Estimated by a model fitted to DFT

Calculations on Nb5Te4(110) covered by CoSi(110) with ML-r²SCAN+rVV10 yield a work per unit area to separate the interface into two free surfaces of 1.13 J m⁻².

With ML-r²SCAN+rVV10, we obtain for Pm-3m TiRe(100) on Pbcn W2C(101) a work per unit area to separate the interface into two free surfaces of 6.76 J m⁻².

With ML-r²SCAN+rVV10, we obtain for YB12(110) covered by ZrRu(110) a work per unit area to separate the interface into two free surfaces of 4.35 J m⁻².

Calculations on LaRhO3(100) covered by Ir(111) with ML-r²SCAN+rVV10 (remark: this method failed a lab check: work of separation) yield a work per unit area to separate the interface into two free surfaces of 2.58 J m⁻².

With ML-r²SCAN+rVV10, we obtain for Ti8Se3(001) covered by Ir2P(110) a work per unit area to separate the interface into two free surfaces of 3.91 J m⁻².

With ML-r²SCAN+rVV10, we obtain for InGaN2(010) [wurtzite (10-10)] covered by Cr2AlC(0001) (remark: this method failed a lab check: work of separation) a work per unit area to separate the interface into two free surfaces of 3.15 J m⁻².

With ML-r²SCAN+rVV10, we obtain for CaTiO3(100) covered by CdP2(100) a work per unit area to separate the interface into two free surfaces of 0.82 J m⁻².

With ML-r²SCAN+rVV10, we obtain for P4/nmm Bi2OS2(001) on P4/nmm SrTiN2(001) a work per unit area to separate the interface into two free surfaces of 0.87 J m⁻².

With ML-r²SCAN+rVV10, we obtain for Ta2B(101) covered by V2AlC(0001) a work per unit area to separate the interface into two free surfaces of 4.9 J m⁻².

Calculations on PdAs2(111) covered by Mo(111) with ML-r²SCAN+rVV10 yield a work per unit area to separate the interface into two free surfaces of 3.83 J m⁻².

With ML-r²SCAN+rVV10, we obtain for Pm-3m TmTl(111) on P63/mmc Be(10-10) a work per unit area to separate the interface into two free surfaces of 2.24 J m⁻².

Calculations on Nb3Al2C(100) covered by FePt(001) with ML-r²SCAN+rVV10 yield a work per unit area to separate the interface into two free surfaces of 4.29 J m⁻².

With ML-r²SCAN+rVV10, we obtain for CoPt(101) covered by Ni3Se2(01-12) a work per unit area to separate the interface into two free surfaces of 1.82 J m⁻².

With ML-r²SCAN+rVV10, we obtain for the Zn(0001)–Ti-terminated TiB2(0001) interface (remark: this method has passed no lab check, and failed one on pairs that react) a reversible work per unit area to separate the interface into two free surfaces of 3.54 J m⁻².

Calculations on CsBr(110) covered by ZnRh2O4(110) with ML-r²SCAN+rVV10 yield a work per unit area to separate the interface into two free surfaces of 1.12 J m⁻².

With ML-r²SCAN+rVV10, we obtain for Fm-3m NdTe(100) on P63/mmc NiSb(10-11) a work per unit area to separate the interface into two free surfaces of 1.79 J m⁻².

With ML-r²SCAN+rVV10, we obtain for the Pt(111)–W5Si3(101) interface (remark: this method has passed no lab check, and failed one on pairs that react) a reversible work per unit area to separate the interface into two free surfaces of 4.77 J m⁻².

With ML-r²SCAN+rVV10, we obtain for Nb5Si3(100) covered by LuMg(100) a work per unit area to separate the interface into two free surfaces of 3.33 J m⁻².

Calculations on MgSe(100) covered by orthorhombic CaSnO3(010) with ML-r²SCAN+rVV10 yield a work per unit area to separate the interface into two free surfaces of 1.62 J m⁻².

Calculations on Pnnm PtGe2(010) on Fm-3m Ca(111) with ML-r²SCAN+rVV10 yield a work per unit area to separate the interface into two free surfaces of 2.18 J m⁻².

With ML-r²SCAN+rVV10, we obtain for R-3 MgPSe3(0001) on P-3m1 HfS2(0001) a work per unit area to separate the interface into two free surfaces of 0.28 J m⁻².

With ML-r²SCAN+rVV10, we obtain for YSF(0001) covered by hexagonal CdS(10-10) a work per unit area to separate the interface into two free surfaces of 0.87 J m⁻².

Calculations on FeP2(010) covered by Cr2AlC(0001) with ML-r²SCAN+rVV10 (remark: this method failed a lab check: work of separation) yield a work per unit area to separate the interface into two free surfaces of 4.86 J m⁻².

Calculations on Nb3S4(10-10) covered by MnBi(10-10) with ML-r²SCAN+rVV10 yield a work per unit area to separate the interface into two free surfaces of 1.07 J m⁻².